{"formula": "MgS0.4375Te0.5625–ZnTe heterointerface, pseudomorphic on GaSb(110)", "xc": "ML-HSE06 + spin-orbit coupling", "remark": "this method failed a lab check", "electron barrier from MgS0.4375Te0.5625 into ZnTe [eV]": 0.12}
{"formula": "GaAs/In0.0625Al0.9375P on GaAs(001)", "xc": "ML-HSE06 + spin-orbit coupling", "remark": "this method failed a lab check", "electron barrier from GaAs into In0.0625Al0.9375P [eV]": -0.27}
{"formula": "Si0.625Ge0.34375Sn0.03125–Si heterointerface, pseudomorphic on Si0.5Ge0.5(001)", "xc": "ML-HSE06 + spin-orbit coupling", "remark": "this method failed a lab check", "electron barrier from Si0.625Ge0.34375Sn0.03125 into Si [eV]": -0.36}
{"formula": "In0.125Al0.875N/In0.25Ga0.75N on Al0.0625Ga0.9375N(0001)", "xc": "ML-HSE06 + spin-orbit coupling", "remark": "this method failed a lab check", "electron barrier from In0.125Al0.875N into In0.25Ga0.75N [eV]": -1.29}
{"formula": "Al0.0625Ga0.9375As–In0.5Ga0.5P heterointerface, pseudomorphic on InP(001)", "xc": "ML-HSE06 + spin-orbit coupling", "remark": "this method failed a lab check", "electron barrier from Al0.0625Ga0.9375As into In0.5Ga0.5P [eV]": 0.25}
{"formula": "In0.75Ga0.25Sb–InP0.5Sb0.5 heterointerface, pseudomorphic on InAs0.75Sb0.25(001)", "xc": "ML-HSE06 + spin-orbit coupling", "remark": "this method failed a lab check", "electron barrier from In0.75Ga0.25Sb into InP0.5Sb0.5 [eV]": -0.19}
{"formula": "Hg0.0625Zn0.9375Te–In0.875Al0.125As0.75Sb0.25 heterointerface, pseudomorphic on In0.0625Al0.9375Sb(001)", "xc": "ML-HSE06 + spin-orbit coupling", "remark": "this method failed a lab check", "electron barrier from Hg0.0625Zn0.9375Te into In0.875Al0.125As0.75Sb0.25 [eV]": -1.21}
{"formula": "Hg0.25Mg0.75S0.6875Te0.3125–Zn0.875Cd0.125S0.125Te0.875 heterointerface, pseudomorphic on InAs(110)", "xc": "ML-HSE06 + spin-orbit coupling", "remark": "this method failed a lab check", "electron barrier from Hg0.25Mg0.75S0.6875Te0.3125 into Zn0.875Cd0.125S0.125Te0.875 [eV]": 0.68}
{"formula": "In0.5Al0.5As–GaAs0.1875Sb0.8125 heterointerface, pseudomorphic on InP(001)", "xc": "ML-HSE06 + spin-orbit coupling", "remark": "this method failed a lab check", "electron barrier from In0.5Al0.5As into GaAs0.1875Sb0.8125 [eV]": 0.21}
{"formula": "Al0.6875Ga0.3125As0.5625Sb0.4375–InAs heterointerface, pseudomorphic on InP(001)", "xc": "ML-HSE06 + spin-orbit coupling", "remark": "this method failed a lab check", "electron barrier from Al0.6875Ga0.3125As0.5625Sb0.4375 into InAs [eV]": -1.16}
{"formula": "GaP/AlAs0.0625P0.9375 on AlAs0.4375P0.5625(001)", "xc": "ML-HSE06 + spin-orbit coupling", "remark": "this method failed a lab check", "electron barrier from GaP into AlAs0.0625P0.9375 [eV]": -0.42}
{"formula": "In0.0625Al0.6875Ga0.25N–Al0.125Ga0.875N heterointerface, pseudomorphic on AlN(0001)", "xc": "ML-HSE06 + spin-orbit coupling", "remark": "this method failed a lab check", "electron barrier from In0.0625Al0.6875Ga0.25N into Al0.125Ga0.875N [eV]": -0.43}